Formula; Symmetry; Theory; Remark; Predicted Eg [eV]
Tl₃InGa₂Se₆; I4₁md, No. 109; ML-HSE06 with spin-orbit coupling; -; 1.47
MgAl₂TiO₆; Pmmm, No. 47; ML-HSE06 hybrid DFT; -; 4.33
DyScS₂Br₂; I4̄2m, No. 121; ML-HSE06 hybrid DFT; 4f levels left out; 3.22
ZnSi2B12; Pbam; ML-HSEsol; -; 1.96
Sr₄Al₂O₆(O₂); P1, No. 1; ML-HSE06 hybrid DFT; -; 4.37
BaLa₂Al₂TiO₉; P3c1, No. 158; ML-HSE06 hybrid DFT; -; 4.65
NaLiCdSiS4; Pc; ML-HSE06 hybrid DFT; -; 3.94
CuTa2Te6; Pna21; ML-HSE06 hybrid DFT; -; 0.00
ZnGa₂SiS₄; I4̄, No. 82; ML-HSE06 hybrid DFT; -; 2.44
SnCuCrS3; Cmcm; ML-HSE06 hybrid DFT; -; 0.96
LuBi₃O₆; Pc, No. 7; ML-HSE06 hybrid DFT; -; 3.23
BaMnRhAs2; I-4m2; ML-HSE06 hybrid DFT; -; 0.00